{"compound": "TmMg (111) [Pm-3m]/CsGeI3 (11-20) [R3m] contact", "method": "ML-r2SCAN+rVV10 with HSE06 band edges", "remark": "this method failed a lab check; 4f levels left out", "Schottky barrier to the conduction band [eV]": 0.7}
{"compound": "MgSe/ZnTe on ZnSe(001)", "method": "ML-HSE06 + SOC", "remark": "this method failed a lab check", "conduction-band offset (ZnTe minus MgSe) [eV]": 0.3}
{"compound": "In0.5625Al0.1875Ga0.25As0.625P0.375/Al0.75In0.25As interface on a (001) Zn0.875Cd0.125Se substrate", "method": "ML-HSE06 + SOC", "remark": "this method failed a lab check", "conduction-band offset (In0.25Al0.75As minus In0.5625Al0.1875Ga0.25As0.625P0.375) [eV]": 0.4}
{"compound": "amorphous La78Hf17Zr5 oxynitride with 6% N", "method": "ML-r2SCAN+rVV10", "remark": "a learned potential made the glass", "Young's modulus E [GPa]": 87}
{"compound": "monoclinic Ge(SeO3)2", "space_group": "P21/c", "system": "nitrogen incorporated on the oxygen sublattice", "method": "ML-r2SCAN with HSE06 band edges", "remark": "further charges may be stable", "(0/-1) charge transition level above the VBM [eV]": 2.6}
{"compound": "Y3Au2/AlGaN2 (10-10) interface", "method": "ML-r2SCAN with HSE06 band edges", "remark": "this method failed a lab check", "Schottky barrier to the conduction band [eV]": 1.8}
{"compound": "KNbO3/K0.5Na0.5Ta0.75Nb0.25O3 interface on a (001) Ba0.5Ca0.5Hf0.5Ti0.5O3 substrate", "method": "an ML model of a dielectric-dependent hybrid + SOC", "remark": "this method failed a lab check", "conduction-band offset (K0.5Na0.5Ta0.75Nb0.25O3 minus KNbO3) [eV]": 0.5}
{"compound": "LiIn3Sb2Se2", "space_group": "P-4m2", "system": "(001) surface", "method": "ML-r2SCAN+rVV10", "ionization potential (IP) [eV]": 4.6}
{"compound": "Nb (100)–monolayer Bi2Se3 interface", "method": "ML-r2SCAN+rVV10 with HSE06 band edges", "remark": "this method failed a lab check", "Schottky barrier to the conduction band [eV]": -0.5}
{"compound": "monolayer MoTe2 on Rh(100)", "method": "ML-r2SCAN+rVV10", "W_ad (unrelaxed) [J/m²]": 1.8}
{"compound": "Te6I13F", "space_group": "Cmc21", "method": "ML-r2SCAN+rVV10", "shear modulus [GPa]": 6}
{"compound": "Sn0.8In0.11W0.09O2.035 glass", "method": "ML-r²SCAN", "remark": "a learned potential made the glass", "low-frequency dielectric constant": 15}
{"compound": "GaRhS3", "space_group": "Pnma", "system": "(101) surface, from the bulk band edges", "method": "ML-r²SCAN", "ionization potential (IP) [eV]": 5.9}
{"compound": "Cr2Ag4ZnSb", "space_group": "R-3m", "system": "(10-14) surface", "method": "ML-r²SCAN", "surface energy [J/m²]": 0.9}
{"compound": "crystalline Nb3Mo/Al2O3 interface", "method": "ML-r²SCAN", "remark": "a learned potential made the glass; this method failed a lab check", "effective workfunction Φ_eff [eV]": 4.0}
{"compound": "NiAs2 on diamond(111)", "method": "ML-r2SCAN with HSE06 band edges", "remark": "this method failed a lab check", "Schottky barrier to the conduction band [eV]": 4.1}
{"compound": "Pm-3m LaMg(100) on Fm-3m Na2O(111), fit 2", "method": "ML-r2SCAN+rVV10 with HSE06 band edges", "remark": "this method failed a lab check", "Schottky barrier to the conduction band [eV]": 0.4}
{"compound": "monoclinic Ca3AuSn3", "space_group": "C2/m", "system": "(131) face", "method": "ML-r²SCAN", "WF [eV]": 3.7}
{"compound": "rhombohedral antimony telluride", "space_group": "R-3m", "system": "(10-17) face", "method": "ML-r2SCAN+D4", "ionization potential (IP) [eV]": 4.9}
{"compound": "ScGa3 on AlGaN2(0001)", "method": "ML-r2SCAN with HSE06 band edges", "remark": "this method failed a lab check", "Schottky barrier to the conduction band [eV]": 1.7}
{"compound": "rhombohedral MgZn4Se5", "space_group": "R3m", "system": "(01-12) face", "method": "ML-r2SCAN+rVV10", "ionization potential (IP) [eV]": 6.1}
{"compound": "tetragonal MgCdSiS4", "space_group": "I-4", "system": "(301) face", "method": "ML-r2SCAN+rVV10", "surface energy [J/m²]": 0.7}
{"compound": "Sr2InSbO6", "space_group": "Fm-3m", "method": "ML-r2SCAN, without spin-orbit coupling, over all directions", "m_e* [m_0]": 0.26}
{"compound": "In0.4375Ga0.5625As0.625P0.375/GaP0.875As0.125 interface on a (001) GaP substrate", "method": "ML-HSE06 + SOC", "remark": "this method failed a lab check", "conduction-band offset (GaAs0.125P0.875 minus In0.4375Ga0.5625As0.625P0.375) [eV]": 0.3}